Estimates, from a fitted model

# ML-estimated elastic constant c11 [GPa]; ML-estimated room-temperature thermal conductivity [W/m·K]; ML-estimated atomic volume [Å³ per atom]; ML-estimated melting temperature [K]
Tl4HgBi2S6 | 45.7, 0.377, 26.6, 796
ZrRu2Si2 | 333, 25.1, 15.08, 2305
Mn2.43Fe0.47Ca0.12Al1.98Si2.25Ge0.75O12 | 291, 3.45, 10.01, 1624
Dy0.67V0.33 | 83, 2.37, 25.1, 1367
Sr3CoNb2O9 | 239, 1.95, 12.77, 2049
CaAg13 | 124, 155, 18.17, 1158
Na3KNd3AlTe8 | 50, 0.74, 33.1, 1273
K3Co2Cl7 | 36.5, 1.19, 25.8, 739
PtBr | 47.6, 9.4, 23.4, 778
ZrC1.94N0.06 | 360, 20.3, 11.51, 2611
R-3 SrCu(CO3)2 | 139, 2.71, 11.87, 1251
NiRuCo | 332, 46.3, 11.93, 1548
As2Cr | 208, 6.4, 16.08, 1324
KCl0.59Br0.41 | 37.9, 3.28, 33.0, 977
Sm2Os2O7 | 318, 3.58, 12.41, 1976
N1.8P0.2 | 17.0, 3.87, 16.12, 239
Mg0.99Mn0.01O2H2 | 159, 15.7, 8.19, 1013
RbGa | 25.9, 1.72, 38.3, 769
CdZn2 | 137, 95, 17.34, 630
Ce3Cd6As7 | 108, 2.12, 25.0, 1402
F2 | 6.3, 2.33, 15.15, 78.0
TaZn3Fe3Ge2O14 | 179, 2.67, 11.49, 1497
Nb0.95Ta0.05C0.964 | 672, 54, 11.07, 3668
Fe0.44Ni0.56 | 231, 96, 11.50, 1585
W0.98Mo0.02C1.007 | 729, 117, 10.35, 3354
Dy2Hf2Se7 | 115, 0.88, 24.5, 1765
Fm-3m Cs2Br6Se | 19.2, 0.500, 34.1, 903
Mn23Ga23Pd54 | 156, 31.1, 14.78, 1411
Gd4AuPt | 94, 3.44, 26.3, 1447
V3Li2 | 115, 22.0, 15.59, 1134
Er3Ag2PPd | 142, 12.7, 20.7, 1441
LaRh | 104, 32.6, 23.2, 1487